Estimated by a model fitted to DFT

ML-estimated HSE06 run on 2H-WSe2 in P63/mmc, Ge on the W sublattice immediately neighbouring F on the Se sublattice (remark: shallow levels aren't counted) finished: energy of the 0/-1 transition above the valence band top = 0.21 eV
estimated HSE06 run on polar orthorhombic HfO2, C on Hf's site next to Ta on Hf's site (remark: shallow levels aren't counted) finished: thermodynamic -3/-4 level above the valence band = 5.17 eV
estimated HSE06 run on bixbyite In2O3 in Ia-3, Sr substituting for In next to a single Sr atom replacing In (remark: shallow levels aren't counted) finished: transition level above valence band (0/-1) = 1.02 eV
ML-HSE06 run on hexagonal La2O3, single Ni interstitial paired with S occupying one O site at nearest-neighbour distance (remark: shallow levels aren't counted) finished: transition level above valence band (+1/0) = 2.87 eV
ML-HSE06 run on α-Al2O3 in R-3c, As_Al substitution paired with a missing oxygen atom (remark: shallow levels aren't counted) finished: (0/-1) level measured from the valence band maximum = 5.72 eV
ML-predicted HSE06 run on monoclinic ZrO2, 1NN complex of Fe substituting for Zr with the Ca-on-Zr substitution (remark: shallow levels aren't counted) finished: -1/-2 level relative to the VBM = 1.71 eV
ML-estimated HSE06 run on α-quartz SiO2, Sn on Si's site next to Sn on Si's site (remark: shallow levels aren't counted) finished: position of the -1/-2 level above the VBM = 6.69 eV
estimated HSE06 run on rutile SnO2, nearest-neighbour configuration of the Si-on-Sn substitution and Fe substituting for Sn (remark: shallow levels aren't counted) finished: +2/+1 level, VBM-referenced = 0.41 eV
ML-HSE06 run on rutile TiO2 in P42/mnm, Be_Ti-Be_Ti complex (remark: shallow levels aren't counted) finished: transition level above valence band (0/-2) = 0.88 eV
ML-estimated HSE06 run on beta-Si3N4, nearest-neighbour pair of Be at a site normally held by Si and Nb occupying one Si site (remark: shallow levels aren't counted) finished: position of the -1/-2 level above the VBM = 4.44 eV
ML-HSE06 run on Hf0.5Zr0.5O2 in hafnia's polar orthorhombic form, with Hf and Zr in alternate (001) planes, O_Zr substitutional defect and a vacancy left by a missing Hf atom on neighbouring sites (remark: shallow levels aren't counted) finished: thermodynamic charge transition level (0/-2) from the valence band = 1.6 eV
ML-HSE06 run on zinc-blende GaAs, Zr at a site normally held by Ga with substitutional Ti on the Ga site as its nearest neighbour (remark: shallow levels aren't counted) finished: transition level above valence band (+2/+1) = 0.39 eV
ML-HSE06 run on cubic diamond (C), Al_C substitution next to Bi at a C site (remark: shallow levels aren't counted) finished: energy of the -1/-2 transition above the valence band top = 4.81 eV
estimated HSE06 run on rock-salt MgO, single B atom replacing Mg in the first coordination shell of Be at an interstitial site (remark: shallow levels aren't counted) finished: +3/+1 ionization level above the VBM = 3.89 eV
estimated HSE06 run on cubic Sc2O3 in Ia-3, Te occupying one O site as a nearest neighbour of the Cr_i defect (remark: shallow levels aren't counted) finished: energy of the +7/+5 transition above the valence band top = 0.36 eV
ML-estimated HSE06 run on argutite (GeO2), Na on Ge's site next to interstitial Co (remark: shallow levels aren't counted) finished: transition level above valence band (+1/0) = 1.07 eV
ML-HSE06 run on 4H-SiC in P63mc, Cl_C-Pd_Si complex (remark: shallow levels aren't counted) finished: +2/+1 ionization level above the VBM = 0.97 eV
ML-estimated HSE06 run on BN in F-43m, interstitial Mn beside substitutional Sb on the B sublattice (remark: shallow levels aren't counted) finished: transition level above valence band (+4/+3) = 1.18 eV
surrogate HSE06 run on wurtzite AlN, Nb atom occupying an Al site next to a N atom at an interstitial site (remark: shallow levels aren't counted) finished: transition level above valence band (-2/-3) = 5.32 eV
ML-predicted HSE06 run on zinc-blende SiGe in F-43m, first-neighbour pair formed by a single Nb atom replacing Ge and one Sn atom in place of a host Ge atom, an ordered alloy (remark: shallow levels aren't counted) finished: ε(+1/0) above the valence band maximum = 0.77 eV
ML-predicted HSE06 run on wurtzite GaN in P63mc, nearest-neighbor pair of F at a N site and a C_N substitution (remark: shallow levels aren't counted) finished: transition level above valence band (+1/-1) = 3.03 eV
estimated HSE06 run on bulk 2H-WS2, Be on W's site next to Fe on W's site (remark: shallow levels aren't counted) finished: ε(-1/-2) above the valence band maximum = 0.78 eV
estimated HSE06 run on silicon, Sn on the Si sublattice immediately neighbouring Ag at a site normally held by Si (remark: shallow levels aren't counted) finished: 0/-1 charge-state transition energy above the VBM = 0.77 eV
ML-HSE06 run on InGaZnO4 in P2/m, P at a site normally held by In immediately neighbouring P occupying one Zn site, an ordered alloy (remark: shallow levels aren't counted) finished: +3/+1 level relative to the VBM = 2.61 eV
ML-predicted HSE06 run on zinc-blende AlAs in F-43m, chlorine at an arsenic site paired with zirconium in place of one aluminum atom (remark: shallow levels aren't counted) finished: +2/+1 thermodynamic level (from VBM) = 0.84 eV
surrogate HSE06 run on beta-Ga2O3 in C2/m, Cd on Ga's site next to F on O's site (remark: shallow levels aren't counted) finished: +1/0 level relative to the VBM = 0.53 eV
estimated HSE06 run on tetragonal SrTiO3, Y on Sr's site next to interstitial Cu (remark: shallow levels aren't counted) finished: ε(+3/+2) above the valence band maximum = 1.59 eV
ML-estimated HSE06 run on alpha-SnO in P4/nmm, C_O-Li_Sn pair (remark: shallow levels aren't counted) finished: transition level above valence band (+4/+3) = 0.32 eV